Values estimated by a neural network for real and hypothetical materials (not simulated directly)

ML-r²SCAN+rVV10 run on NiAl (110) on TiO2 (100) (rutile structure) (remark: this method failed a lab check) finished: separation work = 0.83 J m-2
ML-DD-r²SCANH with spin-orbit coupling run on CrSe2O5 (space group C2/c) finished: predicted energy gap = 3.76 eV
ML-r²SCAN+rVV10 with HSE06 band edges run on Ba8AgAs5 (space group I-4), interstitial Ba (remark: further charges may be stable) finished: E(+1/0) - E_VBM = 1.25 eV
ML-r²SCAN+rVV10 with HSE06 band edges run on ordered AgGa0.5Al0.5Se2 (space group I-4), Al monovacancy (remark: further charges may be stable) finished: E(+1/0) - E_VBM = 0.47 eV
ML-r2SCAN run on YInO2 (space group R3m), (01-12) surface finished: surface energy γ = 0.50 J m-2
ML-r²SCAN with HSE06's shift run on amorphous TaBaPOx (Ta:Ba:P = 72:21:7) (remark: a learned potential made the glass; this method failed a lab check) finished: predicted E_Tauc = 4.82 eV
ML-r²SCAN with HSE06's shift run on amorphous Ga–As–Te (20 at.% Ga, 36 at.% As and 44 at.% Te) (remark: a learned potential made the glass; this method failed a lab check) finished: predicted E_Tauc = 0.80 eV
ML-r²SCAN+rVV10 run on CaCdAlAsS2 (space group R3m) finished: hole mass = 0.63 mₑ
ML-r²SCAN+rVV10 run on amorphous Hf60Al23Ti17 oxide (remark: a learned potential made the glass) finished: modulus of elasticity = 148 GPa
ML-r2SCAN run on Zr5Si3Te (space group C2/c), (100) surface finished: surface energy γ = 0.82 J m-2
ML-r2SCAN run on TmRhSn (space group Pnma) finished: plasma energy = 3.45 eV
ML-HSEsol run on ordered MgBeTe0.5SeS0.5 (space group P3m1) finished: formation energy per atom = -1.08 eV per atom
ML-DD-r²SCANH with spin-orbit coupling run on Cs6GeW6O23 (space group C2/c) finished: predicted energy gap = 7.73 eV
ML-r²SCAN+rVV10 run on CaIn2S4 (space group R-3m) finished: formation energy per atom = -1.21 eV per atom
ML-r²SCAN+U run on Mo3SeS2Cl21O3 (space group I-4m2), (118) surface, from the bulk band edges finished: valence band maximum below the vacuum level = 6.95 eV
an ML model of the study of a defect (r²SCAN, against HSE06's band edges, with one trapped carrier's self-interaction removed) run on Pb3LaRhTi3O12 (space group R3), Al incorporated on the Ti sublattice (remark: further charges may be stable) finished: formation energy of the defect with the Fermi level at mid-gap, under growth conditions that favour it = -0.17 eV
ML-r²SCAN with HSE06 band edges run on MoB on AlGaN2(0001) (remark: this method failed a lab check) finished: n-SBH = 2.24 eV
ML-r2SCAN run on Y3PdZn3Si2 (space group P-62m) finished: formation energy per atom = -0.74 eV per atom
ML-r²SCAN+rVV10 run on BeGaSbS (space group R3m) finished: average LTC at 300 K excluding isotope scattering, from r2SCAN Boltzmann transport calculations = 20.4 W/mK
ML-PBEsol run on Nb18Al3Ni10As9 (space group P4mm), (110) surface finished: surface energy γ = 2.03 J m-2
ML-RPBE run on Mg2CoWO6 (space group F-43m), (111) surface finished: RPBE-calculated hydrogen adsorption energy ΔE_H* = 0.17 eV
ML-r²SCAN+rVV10 run on amorphous Ge–Si–As–Te (27 at.% Ge, 34 at.% Si, 12 at.% As and 27 at.% Te) (remark: a learned potential made the glass) finished: formation energy per atom (E_form) = 0.11 eV per atom
ML-r2SCAN run on Ni5Ga3 on O-terminated diamond(001) finished: energy per unit interface area = -1.44 J m-2
ML-HSE06 + SOC run on junction between MgS1−xSex (x = 0.625) and InAs1−xPx (x = 0.625), coherently strained to (110)-oriented InAs0.625P0.375 (remark: this method failed a lab check) finished: electron barrier from MgS0.375Se0.625 into InAs0.375P0.625 = -0.95 eV